{"compound": "Ga₂MgCl₈", "space_group": "C2/m", "system": "at T = 300 K", "method": "ML-r²SCAN+rVV10", "median speed of heat-carrying phonons [km/s]": 1.72}
{"compound": "TaGaMg₂O₆", "space_group": "R3", "system": "at T = 300 K", "method": "ML-r²SCAN", "median speed of heat-carrying phonons [km/s]": 3.59}
{"compound": "Ba₁₂Te₃As₂P₄", "space_group": "Pbcm", "system": "at T = 300 K", "method": "ML-r²SCAN+rVV10", "median speed of heat-carrying phonons [km/s]": 1.50}
{"compound": "Si₄H₄SeS₃F₄", "space_group": "P1̄", "system": "at T = 300 K", "method": "ML-r²SCAN", "median speed of heat-carrying phonons [km/s]": 1.96}
{"compound": "CrO₃", "space_group": "P1̄", "system": "at T = 300 K", "method": "ML-r²SCAN", "median speed of heat-carrying phonons [km/s]": 2.34}
{"compound": "Bi₉Y₃Se₂S₁₈", "space_group": "R3̄", "system": "at T = 300 K", "method": "ML-r²SCAN+rVV10", "median speed of heat-carrying phonons [km/s]": 1.49}
{"compound": "MgErF5", "space_group": "Cccm", "system": "at 300 K", "method": "ML-r²SCAN", "median speed of heat-carrying phonons [km/s]": 2.68}
{"compound": "Ca₆Ge₂Si", "space_group": "Immm", "system": "at T = 300 K", "method": "ML-r²SCAN", "median speed of heat-carrying phonons [km/s]": 2.87}